# Estimates from a network trained on simulations for real and hypothetical materials (not simulated directly)

Q: What does an ML model of a learned potential give for a-Te-Se-Si-Sb (31 at.% Se, 19 at.% Si and 17 at.% Sb, balance Te)?
A: The specific mass is 4.4 g/cm³.

Q: What does an ML model of a learned potential give for a-Se-As-Te-Si-Sb (19 at.% As, 14 at.% Te, 9 at.% Si and 9 at.% Sb, balance Se)?
A: The specific mass is 4.4 g/cm³.

Task: estimate the ML model of a learned potential result for amorphous silicon scandium yttrium oxide (Sc/(Si+Sc+Y) = 0.27, Y/(Si+Sc+Y) = 0.2).
Answer: specific mass 3.3 g/cm³

Task: estimate the ML model of a learned potential result for amorphous magnesium aluminum silicon oxide (Al/(Mg+Al+Si) = 0.41, Si/(Mg+Al+Si) = 0.17).
Answer: specific mass 2.8 g/cm³